Values estimated by a neural network for real and hypothetical materials (not first-principles results).

- tetragonal Ti5Si4 (001)/cubic CuI (110) interface: ML-r2SCAN+rVV10 (remark: this method failed a lab check) work of separation (WoS) 1.6 J/m²
- cubic HoTl (111)/cubic Fe4N (111) interface: ML-r2SCAN+rVV10 (remark: this method failed a lab check) work of separation (WoS) 3.0 J/m²
- cubic Pd16S7 (110)/cubic LaNi2 (110) interface: ML-r2SCAN+rVV10 (remark: this method failed a lab check) work of separation (WoS) 3.5 J/m²
- orthorhombic Cu2GeTe3 (010)/cubic LaP (100) interface: ML-r2SCAN+rVV10 (remark: this method failed a lab check) work of separation (WoS) 0.7 J/m²